# Output of a DFT surrogate for real and hypothetical materials (not first-principles results)

At the ML-HSE06+SOC level, CdSe/Cd<sub>x</sub>Mg<sub>1−x</sub>Se (x = 0.875), (110) orientation, at the in-plane lattice constant of ZnSe (remark: this method failed a lab check) shows an electron barrier from the first layer into the second of 0.1 eV.
According to ML-r2SCAN+U, La4Ti2MnO12 in Amm2 has a bulk modulus of 165 GPa.
At the ML-r2SCAN+rVV10 level, a ZrIr<sub>3</sub>(100)/PtSi(101) junction (remark: this method failed a lab check) shows a work of separation of 4.5 J/m².
At the ML-r2SCAN+rVV10 with HSE06 band edges level, P63/mmc AgCoO2(0001) on Fd-3m Ge(100) shows a valence offset (film less substrate) of -1.5 eV.
At the ML-r2SCAN+rVV10 level, non-crystalline SiO<sub>2</sub>-Sc<sub>2</sub>O<sub>3</sub> (molar ratio 95.8:4.2) (remark: a learned potential made the glass) shows a Young's modulus of 67 GPa.
According to ML-r²SCAN, InP(100) covered by VAu<sub>2</sub> has an interface energy of 0.6 J/m².
At the ML-r²SCAN level, largely disordered HfW on amorphous Al2O3 with 7 O/nm² between them (remark: a learned potential made the glass; this method failed a lab check) shows an effective work function of 3.7 eV.
At the ML-r²SCAN level, La5Zn4Sn in P4/mmm shows a predicted band gap of 0.0 eV.
According to ML-PBEsol, the (001) CaCuSi<sub>3</sub> surface in Cmmm, no. 65 has a surface energy of 1.2 J/m2.
According to ML-r²SCAN, In<sub>5</sub>Pd<sub>12</sub>Ru<sub>8</sub>Sb<sub>15</sub> in P2/c, no. 13 has a resistivity at 300 K of 69 μΩ cm.
According to ML-r²SCAN, crystalline Hf<sub>3</sub>Al in contact with amorphous HfO<sub>2</sub> (remark: a learned potential made the glass) has a unrelaxed work of separation of 3.9 J/m².
According to an ML model of the study of a defect (r2SCAN+rVV10, against HSE06's band edges), the point defect P<sub>Se</sub> in ordered Sb<sub>2</sub>Se<sub>2.625</sub>S<sub>0.375</sub> in P-1, no. 2 (remark: further charges may be stable) has a defect's formation energy in mid-gap, under the growth that favours it of 0.6 eV.
According to ML-r2SCAN+rVV10 with HSE06 band edges, Pm-3m ScPd3(100) on Fm-3m K2Se(111) (remark: this method failed a lab check) has an electron barrier of 0.4 eV.
According to ML-r2SCAN with HSE06 band edges, the point defect Sn<sub>In</sub> in In<sub>6</sub>O<sub>12</sub>W in R-3, no. 148 (remark: further charges may be stable) has a transition level above valence band (+1/0) of 3.6 eV.
At the ML-r2SCAN+rVV10 level, AsBa<sub>3</sub>KTe<sub>2</sub> in Cc, no. 9 shows a formation energy of -1.7 eV/atom.
At the ML-r2SCAN with HSE06's shift level, non-crystalline YO<sub>1.11</sub>N<sub>0.26</sub> (remark: a learned potential made the glass; this method failed a lab check) shows a predicted Tauc gap of 3.4 eV.
At the ML-r²SCAN level, AlTa on amorphous ZrO2 with 4.5 O/nm² between them (remark: a learned potential made the glass) shows a unrelaxed work of separation of 3.2 J/m².
According to ML-r²SCAN, Be<sub>2</sub>Ni<sub>6</sub>Sb<sub>3</sub>Zn in I4/mcm, no. 140 has a plasma frequency of 4.0 eV.
According to ML-DD-RSH-CAM, C on S's site in Li2GaBS4 in I-4 (remark: further charges may be stable) has a transition level above valence band (0/-1) of 2.4 eV.
According to ML-r2SCAN+rVV10, amorphous Sc27Ni13Te60 (remark: a learned potential made the glass) has a density of 5.2 g/cm³.
According to ML-r²SCAN, Te<sub>3</sub>Ti<sub>2</sub> in I4/m, no. 87 has a predicted band gap of 0.0 eV.
According to ML-r²SCAN, TeH<sub>16</sub>RuC<sub>11</sub>O<sub>8</sub> in P-1, no. 2 has a bulk modulus of 14 GPa.
According to ML-r²SCAN, the (001) HfMgZr surface in P4/nmm, no. 129 has a work function of 3.4 eV.
At the ML-r2SCAN with hybrid band edges level, the amorphous SnO<sub>2</sub>/InGaAs<sub>2</sub> heterojunction (remark: a learned potential made the glass; this method failed a lab check) shows an electron barrier of -0.5 eV.
At the ML-r²SCAN level, Pt2Si on AlN(0001) shows an interface energy of 1.8 J/m².
At the ML-r2SCAN with hybrid band edges level, amorphous Si0.7Tb0.3O1.85 on Si (remark: a learned potential made the glass; this method failed a lab check; 4f levels left out) shows an electron barrier of 2.4 eV.
According to ML-HSE06, the point defect F<sub>i</sub> in cesium tetrafluoroaurate (CsAuF<sub>4</sub>) in C2/c, no. 15 (remark: further charges may be stable) has a transition level above valence band (0/-1) of 2.0 eV.
According to ML-DD-RSH-CAM, the point defect In<sub>Sn</sub> in Ga<sub>4</sub>O<sub>7</sub>Sn in Pmn2<sub>1</sub>, no. 31 (remark: further charges may be stable) has a transition level above valence band (0/-1) of 3.0 eV.
According to ML-r²SCAN, B<sub>4</sub>Fe<sub>2</sub>MgNiRh<sub>6</sub> in Cmc2<sub>1</sub>, no. 36 has a formation energy of -0.4 eV/atom.
According to ML-r²SCAN, Ag<sub>5</sub>BaCa<sub>2</sub>Fe<sub>12</sub>Sn<sub>2</sub> in Pmm2, no. 25 has a plasma frequency of 3.1 eV.
According to ML-r²SCAN, GaNi<sub>6</sub>V in P4/mmm, no. 123 has a plasma frequency of 2.1 eV.
At the ML-r²SCAN level, the (0001) AuIrSe<sub>2</sub> surface in R-3m, no. 166 shows an ionization potential of 5.2 eV.